Surrogate-model predictions

The Li$_{i}$–F$_{O}$ center in alpha-quartz SiO$_{2}$ was studied in ML-estimated HSE, where its E$_{bind}$ (positive if bound) for p-type limit, E$_{F}$ = E$_{v}$ equals -1.11 eV.

Within ML-estimated HSE, the V$_{N}$–Hf$_{Si}$ center in sinoite (Si$_{2}$N$_{2}$O) is found to have an E$_{bind}$ (positive if bound) for p-type limit, E$_{F}$ = E$_{v}$ of 1.05 eV.

The Be$_{Zr}$–Be$_{Hf}$ center in ordered Hf$_{0.5}$Zr$_{0.5}$O$_{2}$ (Pc) (long-range-ordered alloy) was studied in estimated HSE, where its E$_{bind}$ (positive if bound) for E$_{F}$ = E$_{v}$ + E$_{g}$/2 equals -0.24 eV.

The Se$_{Si}$–Pd$_{Si}$ center in diamond cubic Si (Fd$\bar{3}$m) was studied in estimated HSE, where its E$_{bind}$ (positive if bound) for Pd$_{Si}$[0] + Se$_{Si}$[1+] → (Pd$_{Si}$–Se$_{Si}$)[1+] equals 1.34 eV.

Na on Ga's site next to interstitial N in wurtzite GaN (P63mc) was studied in surrogate HSE, where its E$_{bind}$ (positive if bound) for Na$_{Ga}$[0] + N$_{i}$[1+] → (Na$_{Ga}$–N$_{i}$)[1+] equals 2.88 eV.

Within surrogate HSE, the Li$_{i}$–Ga$_{Si}$ center in 4H-SiC (P6$_{3}$mc) is found to have an E$_{bind}$ (positive if bound) for n-type limit, E$_{F}$ = E$_{c}$ of 0.7 eV.

The Zr$_{Hf}$–P$_{Hf}$ center in HfO$_{2}$ (Pca2$_{1}$) was studied in ML-estimated HSE, where its E$_{bind}$ (positive if bound) for P$_{Hf}$[1−] + Zr$_{Hf}$[0] → (P$_{Hf}$–Zr$_{Hf}$)[1−] equals 0.07 eV.

Within ML-estimated HSE, the In$_{Ga}$–Be$_{Ga}$ center in zinc-blende GaAs is found to have an E$_{bind}$ (positive if bound) for Be$_{Ga}$[1−] + In$_{Ga}$[0] → (Be$_{Ga}$–In$_{Ga}$)[1−] of 0.02 eV.